Rough figures, taken from calculations and perturbed at random

monoclinic ZrO2 (P21/c), C in place of one O atom paired with Cl in place of one O atom; approximate HSE06 (remark: a level of C_O–Cl_O may be missing); pair binding energy for a Fermi level at mid-gap 0.04 eV
monoclinic HfO2 (P21/c), Si_Hf-Cu_i complex; approximate HSE06; energy released by the reaction Si_Hf(0) + Cu_i(+2) → Si_Hf–Cu_i(+2) 1.25 eV
α-quartz SiO2, nearest-neighbor pair of interstitial F and Hf in place of one Si atom; approximate HSE06 (remark: the host may rearrange around Hf_Si–F_i(0); Hf_Si–F_i can rearrange into a lower defect; F_i can rearrange into a lower defect); binding energy with pair and constituents neutral 0.04 eV
4H-SiC (P63mc), interstitial F as a nearest neighbour of one S atom in place of a host C atom; approximate HSE06; binding energy for E_F pinned at mid-gap 1.55 eV